Estimated by a model fitted to DFT

When Sr on Ge's site next to Te on O's site in rutile GeO2 [P42/mnm] is calculated with surrogate HSE06, the charge-neutral pair binding energy is 2.72 eV. We ran ML-predicted HSE06 on F at a site normally held by O paired with substitutional C on the Hf site at nearest-neighbour distance in m-HfO2 and found that its pair binding energy (C_Hf(-4) + F_O(+1) → C_Hf–F_O(-3)) is 1.76 eV.